At the ML-r2SCAN+rVV10 level, monoclinic Na2OsCl4F2 in C2/m, no. 12 shows an estimated band-gap energy (incl. SOC) of 0.83 eV.
According to ML-r2SCAN+rVV10, tetragonal In2NiTe8Pd in P4/mmm, no. 123 has an elastic modulus of 50 GPa.
According to ML-r2SCAN+U, tetragonal MnZnSnF6 in I422, no. 97 has a ferromagnetic stabilization energy relative to the lowest competing magnetic order of -1 meV per magnetic atom.
According to ML-r2SCAN shifted to the HSE06 gap, LaGa3(BO3)4 in R32 has an energy at which direct absorption first reaches 1 per micrometre of 6.91 eV.